Estimates, from a fitted model

# ML-estimated band gap [eV]; ML-estimated static permittivity; ML-estimated mean atomic volume [Å³ per atom]; ML-estimated Debye temperature [kelvins]; ML-estimated bulk modulus B [GPa]
Zn0.83Hg0.17O: 2.3 10 12.6 331 131
SnBiS₂Cl: 1.5 36 26 187 35.0
Ba₂Cu(ClO)₂: 2.1 9 20 263 55
Cs2Ga6Ge3Se14: 2.4 11 28 196 26.3
Y₃GaSe₆: 2.0 14 26 248 62
SBiHgCl2: 2.3 32 26 151 32.3
LaMnIO: 2.3 14 24 201 43.8
Cs₃Bi₁.₅Sb₀.₅Br₉: 2.5 12 38 124 13.2